Read every value below as a machine-learned estimate of what the stated method would give, not as a calculation or measurement. Some random noise has been added.

For Ta on Be's site next to vanadium on Be's site in wurtzite BeO (P63mc), the binding energy of the complex for neutral defects (isolated defects minus complex) expected from ML-estimated HSE is about 1.5 eV.
Density functional theory with ML-estimated r²SCAN puts the bulk-to-interface segregation energy for an interstitial Na atom in the interfacial region of iridium/SiGe(110) (remark: an idealized interface) at -1.6 eV.
Density functional theory with ML-estimated HSE puts the interstitial trapping energy (energy before capture minus energy after, neutral charge states throughout) for the Hf interstitial held at a complex of one vacancy and four P on adjoining lattice sites in diamond cubic Si (Fd-3m) at 2.39 eV.
The ML-estimated HSE result for the binding energy (positive if they attract) (between neutral defects) of Br on Ge's site next to interstitial Co in diamond-cubic Ge (Fd-3m) is 1.8 eV.
According to ML-estimated r²SCAN, the solute segregation energy (energy with the dopant at its preferred interface site less that with it in the semiconductor) for a substitutional Al atom placed at the IrGe-on-silicon(111) interface (remark: an idealized interface) equals -1.17 eV.
Q: What is the ML-estimated HSE complex binding energy for neutral defects (positive = bound) for a Se_O-Mo_Zn pair in zinc monoxide (ZnO)? A: about 0.4 eV.
In the ML-estimated HSE description of the Bi_Y-V_O associate in C-type Y2O3, the E_bind (neutral defects, positive means attraction) is 1.4 eV.
In this work, the impurity-modified work of separation for bismuth(0001) in contact with yttrium oxyfluoride (0001) across an interface containing 1.1e15 B atoms per square centimetre (remark: this method failed a lab check: a work of adhesion's change between two substrates) at the ML-estimated r²SCAN+rVV10 level is about 0.4 J m⁻².
Here the solute segregation energy (energy with the dopant at its preferred interface site less that with it in the semiconductor) for an interstitial Au atom at the interface that silicon(001) forms with PdSn₃ (remark: an idealized interface) is given by ML-estimated r²SCAN as -3.0 eV.
Modelling an interstitial Ni atom bound to the vacancy-dopant cluster GaV in Si (remark: all defects neutral) with ML-estimated HSE, one finds that the stepwise interstitial binding energy is about 3.42 eV.
Checked the ML-estimated HSE binding energy of the complex (energy cost of separating the pair) for neutral defects for a pair made of an oxygen vacancy defect and a substitutional silicon impurity at the aluminum site in rhombohedral perovskite lanthanum aluminum oxide and got about -0.3 eV.
With ML-estimated r²SCAN+rVV10, the work of separation (relaxed separated slabs minus the joined interface, per unit area, with the impurity on its preferred side) for the titanium nitride (001)-on-Ti-ended titanium silicon carbide (0001) interface carrying 7.2e14 C atoms per square centimetre (remark: this method has passed no lab check, and failed one on pairs that react) is 2.0 J m⁻².
We consider interstitial O next to interstitial Zn in zinc-blende AlAs (F-43m), for which the ML-estimated HSE pairing energy (neutral defects, energy cost of separating the pair) is about 2.2 eV.
With ML-estimated HSE, the pairing energy for neutral defects (> 0 is attractive) for Be at the Ga position next to a Ga vacancy defect in IGZO (#10, modeled as an ordered alloy) is 0.1 eV.
This section concerns Ca on Si's site next to interstitial Mo in 4H-SiC (P63mc), whose binding energy E_b (energy released on pairing) for neutral pair from neutral constituents in ML-estimated HSE is about 3.9 eV.
